Pnma Ni₂Si(001)/R-3m Bi₂Te₂Se(0001) | ML-r2SCAN+rVV10 (remark: this method failed a lab check) | work of separation 1.1 J/m²
Pnma BaI2(001) on F-43m BeSe(111)A | ML-r2SCAN+rVV10 (remark: this method failed a lab check) | work of separation 0.5 J/m²
Pnma NiGe(001)/I-42d AgAlTe₂(103), fit 4 | ML-r2SCAN+rVV10 (remark: this method failed a lab check) | work of separation 1.2 J/m²
Pnma SrGd₂O₄(101)/Pnma NdBO₃(100) | ML-r2SCAN+rVV10 (remark: this method failed a lab check) | work of separation 1.5 J/m²
Pmn2₁ WTe₂(001)/Fm-3m LaS(100) | ML-r2SCAN+rVV10 (remark: this method failed a lab check) | work of separation 1.0 J/m²
P-3m1 Zr₅Te₆(10-11)/P4mm BaTiO₃(100) | ML-r2SCAN+rVV10 (remark: this method failed a lab check) | work of separation 1.0 J/m²
I4/mmm CsAuCl₃(100)/P4₂/mnm ZnF₂(100) | ML-r2SCAN+rVV10 (remark: this method failed a lab check) | work of separation 0.3 J/m²
Fm-3m PbSe(100)/F-43m ZnS(110) | ML-r2SCAN+rVV10 (remark: this method failed a lab check) | work of separation 0.3 J/m²